Machine-learning estimates, not calculations

Crystal, Method, Remark, W_sep [J m⁻²]
R-3m MoB2(10-14) on R-3m Y2C(10-14), estimated r2SCAN+rVV10, -, 2.57
Fd-3m Pd13Te3(111)/P6_3/mmc Ti(0001) junction, estimated r2SCAN+rVV10, -, 4.53
P-62m Pt2Ge(10-10)/Cmcm Pd3Te2(010) junction, estimated r2SCAN+rVV10, -, 2.37
Fm-3m ZrN(100)/Cmcm Nb2B3(010) junction, estimated r2SCAN+rVV10, -, 5.26
Pm-3n Mo3Ge(100)/P-43m Cu3TaSe4(100) junction, estimated r2SCAN+rVV10, this method failed a lab check: work of separation, 1.68
F-43m InP(110) on P42/mnm MgF2(101), estimated r2SCAN+rVV10, -, 0.36
Im-3m V(111) on Fm-3m ZrO2(111), estimated r2SCAN+rVV10, this method failed a lab check: work of separation, 2.17
Fm-3m Pd(110)/P6_3/mmc Al5C3N(0001) junction, estimated r2SCAN+rVV10, this method failed a lab check: work of separation, 2.69
Pm-3m YbPd(111) on P-3m1 BaMg2Sb2(0001), estimated r2SCAN+rVV10, this method failed a lab check: work of separation, 2.24
C2/m Nb6C5(11-1)/I-4 InPS4(100) junction, estimated r2SCAN+rVV10, this method failed a lab check: work of separation, 2.63
R-3m KErS2(10-14)/R-3m KDyS2(10-14) junction, estimated r2SCAN+rVV10, -, 1.13
Pnma Sb2Se3(101)/Pm-3m KTaO3(110) junction, estimated r2SCAN+rVV10, -, 0.53
P63/mmc Er(10-10) on Ibam Ba2ZnBi2(010), estimated r2SCAN+rVV10, this method failed a lab check: work of separation, 1.19
P6/mmm BaAg5(10-10)/I4/mmm Pt2Si(101) junction, estimated r2SCAN+rVV10, -, 2.1
Cu(001) on NaF(001) (rock salt structure), estimated r2SCAN+rVV10, this method failed a lab check: a work of adhesion's change between two substrates, 0.41
R-3m PtCoO2(11-20) on Fm-3m KCl(100), estimated r2SCAN+rVV10, this method failed a lab check: work of separation, 0.72
P6_3/mcm Hf5Si3(10-10)/Pbam Ru5Si3(010) junction, estimated r2SCAN+rVV10, -, 4.82
I4/mmm CaO2(001)/Cmce P(010) junction, estimated r2SCAN+rVV10, -, 1.26
Immm RbO(011)/Fd-3m Mg2GeO4(111) junction, estimated r2SCAN+rVV10, -, 0.79
Pm-3m TbMg(100) on Fd-3m LiGa(111), estimated r2SCAN+rVV10, -, 1.79
P2_1/m ZrTe3(001)/Im-3m Nb(110) junction, estimated r2SCAN+rVV10, -, 1.84
Fm-3m ThN(100)/P-62m Pd2Ge(10-10) junction, estimated r2SCAN+rVV10, -, 2.68
P6_3/mmc AlTi4N3(0001)/Fm-3m SrF2(110) junction, estimated r2SCAN+rVV10, this method failed a lab check: work of separation, 0.6
Pm-3m ScPd3(100) on P6/mmm SrPd5(0001), estimated r2SCAN+rVV10, -, 4.08
Fm-3m HgPo(100) on I4/mmm Ba3In2O6(001), estimated r2SCAN+rVV10, this method failed a lab check: work of separation, 0.59
Fm-3m CdF2(110)/Fm-3m Li2Te(110) junction, estimated r2SCAN+rVV10, -, 1.15
Cmcm TiSi2(010) on Cmmm Ta5B6(010), estimated r2SCAN+rVV10, -, 4.7
P6_3/mmc Zr(10-10)/Fm-3m Xe(100) junction, estimated r2SCAN+rVV10, this method failed a lab check: work of separation, 0.27
I4/mcm Hf2Ge(112)/Pm-3m TmMg(110) junction, estimated r2SCAN+rVV10, -, 2.76
Ni(001) coating on GaN(10−10), estimated r2SCAN+rVV10, this method failed its lab check, 2.84
Cmcm VB(010)/Pnma PbBr2(100) junction, estimated r2SCAN+rVV10, this method failed a lab check: work of separation, 1.2
Hf(0001) coating on WSi2(110), estimated r2SCAN+rVV10, "this method has passed no lab check, and failed one on pairs that react", 4.53